Pm$\bar{3}$m TlBr(100)/P6$_3$mc ZnO(0001)B interface, fit 2 by ML-r²SCAN+rVV10 (remark: this method failed a lab check) => work of separation (WoS) 0.77 J/m²
NbSi$_2$(11$\bar{2}$1) (C40 structure) covered by Os(0001) by ML-r²SCAN+rVV10 (remark: this method failed a lab check) => interfacial cleavage energy 4.76 J/m²
vanadium(V) oxide in P2$_1$/m, Hf atom occupying a vanadium lattice site by an ML model of the study of a defect (r²SCAN+rVV10, against HSE06's band edges, with one trapped carrier's self-interaction removed) (remark: further charges may be stable) => defect formation energy (DFE) with E$_F$ at the center of the band gap, under defect-favoring growth conditions 1.91 eV
TiZnNa$_2$S$_4$ in I$\bar{4}$, (310) surface plane by ML-r²SCAN+D4 => surface energy γ 0.48 J/m²
Al$_{0.0625}$Ga$_{0.9375}$As/GaAs interface, (001) orientation, at the in-plane lattice constant of Al$_{0.1875}$Ga$_{0.8125}$P by ML-HSE06 + spin-orbit coupling (remark: this method failed a lab check) => conduction band offset of GaAs with respect to Al$_{0.0625}$Ga$_{0.9375}$As -0.02 eV
Al3Sc(111) on Li2O(111) (antifluorite structure) by ML-r²SCAN+rVV10 with HSE06 band edges => n-SBH 4.61 eV
F$\bar{4}$3m GaP(110)/R3m GeTe(11$\bar{2}$0) interface by ML-r²SCAN+rVV10 (remark: this method failed a lab check) => work of separation (WoS) 0.68 J/m²
amorphous W$_{0.84}$Ti$_{0.16}$O$_{2.84}$ by ML-r²SCAN+rVV10 (remark: a learned potential made the glass) => Young's modulus 42.2 GPa
amorphous As$_{31}$Se$_{50}$Te$_{19}$ by ML-r²SCAN+D3 (remark: a learned potential made the glass) => estimated E$_g$ excluding tail states 1.39 eV
strontium orthovanadate in P2$_1$/c by ML-DFT (r2SCAN) => mean linear CTE at 300 K 12.6 ppm/K
MnLi$_3$AsO$_6$ in P4$_2$2$_1$2 by ML-hybrid DFT (HSE06) => estimated bandgap 4.30 eV
Y3Cr4Co2As9 in Cm by ML-r²SCAN+rVV10 => incompressibility 92 GPa
Sc$_2$SiTe in R$\bar{3}$m by ML-DFT (r2SCAN) => shear modulus 43.0 GPa
Pm$\bar{3}$m ScAl$_3$(110)/P6$_3$mc PbI$_2$(0001) [4H polytype] interface, fit 2 by ML-r²SCAN+rVV10 (remark: this method failed a lab check) => work of separation (WoS) 0.48 J/m²
MnFeV(P2O7)2 in P1 by ML-r²SCAN+U => incompressibility 110 GPa
Hf$_3$Te$_2$ in I4/mmm by ML-DFT (r2SCAN) => shear modulus 29.8 GPa